compound & symmetry & method & intraband plasma frequency [eV] \\
\hline
CoNbRh & Cmcm & ML-DFT-r2SCAN & 3.22 \\